Estimates for ideal, clean interfaces

Calculations on Fm-3m ZrN(100) on P4/nmm LaSF(001) with estimated r²SCAN+rVV10 (remark: this method failed a lab check: work of separation) yield a work of separation of 1.07 J/m². Calculations on InNbO4 (010) [P2/c] on Sr2B2O5 (100) [P21/c] with estimated r²SCAN+rVV10 yield a work of separation of 0.82 J/m². Calculations on Ti (0001) [P63/mmc] on InTe (111) [Fm-3m] with estimated r²SCAN+rVV10 yield a work of separation of 2.48 J/m². With estimated r²SCAN+rVV10, we obtain for Pm-3m MgAg(110) on I4/mmm TiGa3(112) a work of separation of 1.88 J/m².